Estimates for ideal, clean interfaces

Compound & Functional & Remark & Work of separation [J/m²] \\
\hline
Pm-3m AuZn(100) on Pna21 CdP2(010) & ML-r2SCAN+rVV10 & this method failed a lab check: work of separation & 1.3 \\
ZrRh$_3$(111) (Pm$\bar{3}$m) with a Hf$_3$Al$_3$C$_5$(0001) (P6$_3$/mmc) overlayer & ML-r2SCAN+rVV10 & - & 4.3 \\